These calculated values have been blurred a little, so none is exact.

In the approximate r²SCAN description of a substitutional In impurity (Al or Ga site) at the AlAs/GaAs(001) interface (1.56×10¹⁴ cm⁻²), the segregation energy (from the interior of AlAs) is 0.05 eV.
In the approximate r²SCAN description of Zn in place of Al or Ga at the interface of Al0.25Ga0.75N on GaN(0001) (2.85×10¹⁴ per cm²), the segregation energy (from the interior of Al0.25Ga0.75N) is -0.08 eV.
The value we adopt for the approximate r²SCAN segregation energy (from the interior of In0.5Ga0.5P) of Ge in place of Al, Ga or In at the interface of In0.5Al0.5P on In0.5Ga0.5P(001) (1.55×10¹⁴ per cm²) is about 0.0 eV.
Note that the approximate r²SCAN segregation energy (from the interior of GaAs) for Al$_{0.5}$Ga$_{0.5}$As on GaAs(001) with Cu incorporated interstitially at the interface (1.56×10¹⁴ cm⁻²) is about -0.13 eV.
The approximate HSE data give the segregation energy (from the interior of GaAs) for P substituting for As at the Al$_{0.5}$Ga$_{0.5}$As/GaAs(001) heterointerface (1.56×10¹⁴ cm⁻²) as about -0.10 eV.
The entry for Sb in place of As or P at the interface of In0.5Al0.5As on InP(001) (1.43×10¹⁴ per cm²) records the approximate r²SCAN segregation energy (from the interior of In0.5Al0.5As) as -0.03 eV.
If you need the segregation energy (from the interior of AlN) for AlN on GaN(0001) with Cu incorporated interstitially at the interface (2.85×10¹⁴ cm⁻²), approximate HSE gives -0.58 eV.
The approximate r²SCAN functional places the segregation energy (from the interior of Si) for Be in place of Ge or Si at the interface of Si0.5Ge0.5 on Si(110) (0.6×10¹⁴ per cm²) (remark: the alloy is an ordered stand-in) at about -0.6 eV.
Turning to As substituting for N at the AlN/GaN(0001) heterointerface (2.85×10¹⁴ cm⁻²), the approximate HSE segregation energy (from the interior of GaN) amounts to about 0.0 eV.
For the segregation energy (from the interior of Si) of N in place of Ge or Si at the interface of Si0.5Ge0.5 on Si(110) (1.19×10¹⁴ per cm²) (remark: another sort of site lies lower; the alloy is an ordered stand-in), approximate r²SCAN yields -0.1 eV.
For reference, the approximate r²SCAN segregation energy (from the interior of Si) for the Ge/Si(110) heterostructure with an interfacial Ge or Si atom replaced by C (0.8×10¹⁴ cm⁻²) is about -0.15 eV.
The value we adopt for the approximate HSE segregation energy (from the interior of Ge) of O in an interfacial interstitial site of the Ge-on-Si(001) heterostructure (1.69×10¹⁴ cm⁻²) (remark: a nearly equal site gives another shift) is -1.58 eV.
